Properties predicted by machine learning for possibly hypothetical materials (not first-principles results)

We ran ML-HSE on Cu16PbMg7Ge8Se32 (space group P-4) and found that its predicted band gap is 1.00 eV.
When Rb2SrCeO4 (space group P2/m) is calculated with ML-HSE, the predicted band gap is 3.96 eV.
When YAuRu2O6 (space group Cmmm) is calculated with ML-HSE, the predicted band gap is 0.20 eV.
When PbSnTeO6 (space group P-31c) is calculated with ML-HSE, the predicted band gap is 3.26 eV.
We ran ML-HSE on CsTh2As2P (space group P-3m1) and found that its predicted band gap is 1.13 eV.
When Mg3Be5Pt4O16 (space group P2/m) is calculated with ML-GW (G0W0 from r2SCAN), the predicted band gap is 3.62 eV.
We ran ML-HSE on Er8Cu8Sn7Ir (space group P-1) (remark: 4f levels left out) and found that its predicted band gap is 0.00 eV.
When Ti2O3(SO4) (space group I4/mcm) is calculated with ML-HSE, the predicted band gap is 3.40 eV.
When Na2Mn4SN2O (space group P21) is calculated with ML-HSE, the predicted band gap is 1.60 eV.
When K15Cd3Hg2O20 (space group P1) is calculated with ML-HSE, the predicted band gap is 1.40 eV.
We ran ML-HSE on Al3Ga2S5Cl5 (space group C2/m) and found that its predicted band gap is 3.86 eV.
When AlGa3SiP2O13 (space group Amm2) is calculated with ML-GW (G0W0 from r2SCAN), the predicted band gap is 7.43 eV.
When CsKWS4 (space group P21/m) is calculated with ML-HSE, the predicted band gap is 2.90 eV.
When Zr2Ni2As3 (space group C2/m) is calculated with ML-HSE, the predicted band gap is 0.00 eV.
We ran ML-HSE on Y2Ag2BiHSe6 (space group P2/m) and found that its predicted band gap is 1.28 eV.
When Ca3CeNp2O6 (space group C2/m) is calculated with ML-HSE, the predicted band gap is 0.00 eV.
When C19H13N (space group P-1) is calculated with ML-HSE, the predicted band gap is 2.79 eV.
When Rb2Ca2VTe4 (space group C222) is calculated with ML-HSE, the predicted band gap is 1.99 eV.
We ran ML-HSE on Li2BeGeO4 (space group C2221) and found that its predicted band gap is 6.32 eV.
When RuPd2 (space group Immm) is calculated with ML-HSE, the predicted band gap is 0.00 eV.
We ran ML-HSE on TlBC4N4 (space group I41/a) and found that its predicted band gap is 6.47 eV.
We ran ML-DD-r2SCANH with spin-orbit coupling on AgY5W12O32 (space group P2/m) and found that its predicted band gap is 2.13 eV.
We ran ML-HSE on Ca2CuRhPt6 (space group P2/m) and found that its predicted band gap is 0.00 eV.
We ran ML-HSEsol on Mg3GeO5 (space group P63/mmc) and found that its predicted band gap is 3.55 eV.
We ran ML-GW (G0W0 from HSE06) on Si2As2O7 (space group C2/c) and found that its predicted band gap is 7.94 eV.
We ran ML-HSE on Cr17AlSi36 (space group P4/mmm) and found that its predicted band gap is 0.00 eV.
We ran ML-HSE on CsCdMo2AsS2O14 (space group C2/c) and found that its predicted band gap is 3.89 eV.
We ran ML-HSE on Mg3NpN4 (space group I4/mmm) and found that its predicted band gap is 2.56 eV.
We ran ML-HSE on YbHf2Zr2ScZn2O2 (space group Pmc21) and found that its predicted band gap is 0.00 eV.
When Sc2Cd2SbAsO2 (space group P4/mnc) is calculated with ML-HSE, the predicted band gap is 0.83 eV.
When NaFe4Sn2F14 (space group C2) is calculated with ML-HSE, the predicted band gap is 1.35 eV.
When C26H32Br4F4O2Pt (space group P-1) is calculated with ML-HSE, the predicted band gap is 3.38 eV.